* amorphous Cr<sub>64</sub>Ti<sub>24</sub>Al<sub>12</sub> (at.%): ML-r2SCAN (remark: a learned potential made the glass) formation energy 0.26 eV/atom